compound, symmetry, functional, theoretical maximum power conversion efficiency of a 0.5 μm thick solar cell from direct absorption [%]
trigonal HfK2I6, No. 147, ML-r2SCAN+rVV10 shifted to the HSE06 gap, 2.8
SrMn4InO7, P21, ML-r2SCAN+U shifted to the HSE06 gap, 18.4